These calculated values have been blurred a little, so none is exact.

With the approximate HSE06 functional, the (2−/−) double acceptor level below the conduction band for a vacancy of O next to a vacancy of Sc in cubic Sc2O3 (Ia-3) works out to about 1.29 eV.
The (3+/4+) transition level below the conduction band that approximate HSE06 assigns to N on O's site next to N on O's site in MgO (Fm-3m) (remark: N_O–N_O(+4) may not be converged) is 6.99 eV.
With exchange and correlation described by approximate HSE06, the (−/0) acceptor level below the conduction band for a Ge atom occupying a Si lattice site neighboring a vacancy on the Si sublattice (GeSi–VSi) in quartz (O$_2$Si) (P3$_2$21) (remark: Ge_Si–v_Si(-1) may not be converged; Ge_Si–v_Si can rearrange into a lower defect) is 4.39 eV.
The short answer is that the approximate HSE06 (2−/0) transition level below the conduction band for a Mg atom occupying a Hf lattice site (MgHf) in monoclinic HfO$_2$ (P2$_1$/c) is 4.4 eV.
Next is a F atom occupying an O lattice site neighboring a vacancy on the O sublattice (FO–VO) in N$_2$OSi$_2$ (Cmc2$_1$), where approximate HSE06 puts the (−/+) transition level below the conduction band at about 3.01 eV.
System: N on O's site next to interstitial H in bixbyite In2O3 (Ia-3) (remark: N_O–H_i(+4) may not be converged); functional: approximate HSE06; (3+/4+) transition level below the conduction band: 1.97 eV.
At the approximate HSE06 level, the (−/0) acceptor level below the conduction band for a Cl atom occupying an O lattice site neighboring a vacancy on the O sublattice (ClO–VO) in monoclinic O$_2$Zr is 0.07 eV.
The (0/+) donor level below the conduction band that approximate HSE06 assigns to Hf on Al's site next to a vacancy of Al in θ-Al2O3 (C2/m) is about 5.72 eV.
The short answer is that the approximate HSE06 (0/+) donor level below the conduction band for a Cu atom occupying a Zn lattice site neighboring a vacancy on the Zn sublattice (CuZn–VZn) in zincite (OZn) is 2.34 eV.
